Estimates for ideal, clean interfaces

| crystal | theory | remark | work of separation [J/m²] |
|---|---|---|---|
| cubic ScPt(110) with a δ-TaNi3(010) overlayer | ML-predicted r2SCAN+rVV10 | - | 3.92 |
| monoclinic In6S7(101) with a cubic AgBr(111) overlayer | ML-predicted r2SCAN+rVV10 | - | 0.64 |
| Cmcm HfGe2(010) on I4/mmm Ba2SnO4(001) | ML-predicted r2SCAN+rVV10 | this method failed a lab check: work of separation | 0.79 |
| rhombohedral Al2O3(0001) with a cubic HfW2(111) overlayer | ML-predicted r2SCAN+rVV10 | this method failed a lab check: work of separation | 2.57 |
| Cu3Au(111) on Ga2O3(11−20) (corundum structure) | ML-predicted r2SCAN+rVV10 | this method failed a lab check: a work of adhesion's change between two substrates | 1.17 |
| tetragonal Nb5Se4(100) with a face-centered cubic Pd(110) overlayer | ML-predicted r2SCAN+rVV10 | - | 2.26 |
| rhombohedral Ca2PI(0001) with a hexagonal YGa2(0001) overlayer | ML-predicted r2SCAN+rVV10 | this method failed a lab check: work of separation | 0.87 |
| Fm-3m YSb(100) on P42/mnm RuO2(101) | ML-predicted r2SCAN+rVV10 | - | 2.06 |